Estimates for ideal, clean interfaces

Within ML-predicted r²SCAN+rVV10, Fm-3m TaN(100) on I4/mcm Zr2Ni(110) is found to have a work of separation (WoS) of 3.26 J m-2.
Within ML-predicted r²SCAN+rVV10, Fm-3m HfB12(110) on P42/nmc ZrO2(100) (remark: this method failed a lab check: work of separation) is found to have a work of separation (WoS) of 2.89 J m-2.
MoSe2(0001) on a VFeSb(110) substrate was studied in ML-predicted r²SCAN+rVV10, where its work of separation (WoS) equals 0.75 J m-2.
Within ML-predicted r²SCAN+rVV10, Fm-3m Co(100) on P-3m1 Ta2C(01-11) is found to have a work of separation (WoS) of 4.4 J m-2.